* elemental antimony (R$\bar{3}$m, No. 166), W in dilute solid solution: ML-r2SCAN+rVV10 enthalpy of solution from the pure element 3.2 eV
* copper, Mn in dilute solid solution: ML-r2SCAN enthalpy of solution from the pure element 0.2 eV